Estimated by a model fitted to DFT

- cubic zinc telluride, Sn_Zn-Ga_Zn: ML-HSE06 binding energy of the complex for Fermi level at the conduction band minimum (isolated defects minus complex) 0.15 eV
- monoclinic HfO2 (space group P21/c), Cd on Hf's site next to interstitial N: estimated HSE06 binding energy of the complex for (Cd_Hf–N_i)[-5] from Cd_Hf[-2] + N_i[-3] (isolated defects minus complex) -0.95 eV
- 4H-carborundum, Be_i-Se_C: ML-estimated HSE06 binding energy of the complex for (Se_C–Be_i)[+4] from Se_C[+2] + Be_i[+2] (isolated defects minus complex) -1.74 eV
- zincblende zinc(II) sulfide (space group F-43m), H_i-Y_Zn: estimated HSE06 binding energy of the complex for (Y_Zn–H_i)[+2] from Y_Zn[+1] + H_i[+1] (isolated defects minus complex) -0.18 eV
- A-type lanthanum(III) oxide, Mo_La-Al_La: ML-estimated HSE06 binding energy of the complex for neutral defects (isolated defects minus complex) 0.22 eV
- h-boron nitride, v_N-Mo_B: ML-predicted HSE06 binding energy of the complex for (Mo_B–v_N)[+2] from Mo_B[+1] + v_N[+1] (isolated defects minus complex) 1.96 eV
- zircon-type hafnium orthosilicate, v_O-Ta_Si: ML-estimated HSE06 binding energy of the complex for Fermi level in the middle of the gap (isolated defects minus complex) 0.81 eV
- monoclinic zirconium oxide, Ge_Zr-As_Zr: ML-predicted HSE06 binding energy of the complex for neutral defects (isolated defects minus complex) 0.33 eV
- α-quartz germanium oxide (space group P3_121), Cr_i-Be_i: surrogate HSE06 binding energy of the complex for Fermi level at the host's own trapped hole's level (isolated defects minus complex) -1.91 eV
- B1 magnesia, interstitial vanadium neighboring interstitial hydrogen: ML-predicted HSE06 binding energy of the complex for (H_i–vanadium_i)[+4] from H_i[+1] + vanadium_i[+3] (isolated defects minus complex) -1 eV
- wurtzite ZnO (space group P63mc), Be on Zn's site next to Te on O's site: estimated HSE06 binding energy of the complex for neutral defects (isolated defects minus complex) 0.68 eV
- 2H-tungsten(IV) selenide, Fe_i-Be_i: ML-predicted HSE06 binding energy of the complex for neutral defects (isolated defects minus complex) 0.5 eV
- Cu2O (space group Pn-3m), Y on Cu's site next to interstitial H: estimated HSE06 binding energy of the complex for neutral defects (isolated defects minus complex) 0.7 eV
- c-elemental silicon, Cr_i-Bi_Si: surrogate HSE06 binding energy of the complex for (Bi_Si–Cr_i)[+1] from Bi_Si[0] + Cr_i[+1] (isolated defects minus complex) 0.26 eV
- monoclinic gallia, Na_i-Se_O: estimated HSE06 binding energy of the complex for neutral defects (isolated defects minus complex) 0.08 eV
- rhombohedral perovskite lanthanum aluminum oxide, Hf_Al-As_La: ML-HSE06 binding energy of the complex for Fermi level in the middle of the gap (isolated defects minus complex) 0.43 eV
- ceria (cerium(IV) oxide), Be_Ce-As_O: ML-predicted HSE06 binding energy of the complex for (As_O–Be_Ce)[-3] from As_O[-1] + Be_Ce[-2] (isolated defects minus complex) 1.29 eV
- rutile SnO2 (space group P42/mnm), C on Sn's site next to Si on Sn's site: estimated HSE06 binding energy of the complex for (C_Sn–Si_Sn)[0] from C_Sn[0] + Si_Sn[0] (isolated defects minus complex) 0.66 eV
- HfZrO4 (space group Pc), Al on Zr's site next to B on Zr's site, an ordered alloy: estimated HSE06 binding energy of the complex for (Al_Zr–B_Zr)[+1] from Al_Zr[0] + B_Zr[+1] (isolated defects minus complex) 1.29 eV
- alpha-quartz silicon dioxide, Ga_Si-Be_Si: surrogate HSE06 binding energy of the complex for (Be_Si–Ga_Si)[+1] from Be_Si[+1] + Ga_Si[0] (isolated defects minus complex) 1.42 eV
- α-gallium(III) nitride, Na_i-N_i: ML-estimated HSE06 binding energy of the complex for (N_i–Na_i)[0] from N_i[-1] + Na_i[+1] (isolated defects minus complex) 1.22 eV
- cubic boron monoarsenide, In_B-Al_B: ML-estimated HSE06 binding energy of the complex for Fermi level at the conduction band minimum (isolated defects minus complex) -0.14 eV
- disilicon dinitride oxide (Si2N2O) (space group Cmc2_1), F_i-Te_O: surrogate HSE06 binding energy of the complex for Fermi level in the middle of the gap (isolated defects minus complex) 1.15 eV
- tetragonal strontium titanium oxide, v_O-N_O: estimated HSE06 binding energy of the complex for neutral defects (isolated defects minus complex) 1.98 eV
- diamond-cubic germanium, Sb_Ge-C_Ge: surrogate HSE06 binding energy of the complex for (C_Ge–Sb_Ge)[0] from C_Ge[0] + Sb_Ge[+1] + e⁻ (isolated defects minus complex) 0.06 eV
- zinc-blende InP (space group F-43m), Cd on In's site next to Y on In's site: ML-HSE06 binding energy of the complex for Fermi level at the valence band maximum (isolated defects minus complex) 0.01 eV
- α-beryllia, Cr_i-Ca_Be: surrogate HSE06 binding energy of the complex for neutral defects (isolated defects minus complex) 0.7 eV
- indium gallium zinc oxide (InGaZnO4) (space group P2/m), Nb_Zn-La_Zn, an ordered alloy: estimated HSE06 binding energy of the complex for neutral defects (isolated defects minus complex) -0.14 eV
- zincblende gallium(III) arsenide, Ni_i-In_Ga: ML-predicted HSE06 binding energy of the complex for neutral defects (isolated defects minus complex) 0.08 eV
- cubic Y2O3 (space group Ia-3), C on Y's site next to interstitial O: ML-HSE06 binding energy of the complex for (C_Y–O_i)[+2] from C_Y[+1] + O_i[+1] (isolated defects minus complex) 0.93 eV
- theta-Al2O3 (space group C2/m), C on Al's site next to interstitial H: surrogate HSE06 binding energy of the complex for Fermi level at the conduction band minimum (isolated defects minus complex) 1.2 eV
- sphalerite zinc(II) selenide, C_i-Li_Zn: ML-HSE06 binding energy of the complex for (Li_Zn–C_i)[-1] from Li_Zn[-1] + C_i[0] (isolated defects minus complex) 0.41 eV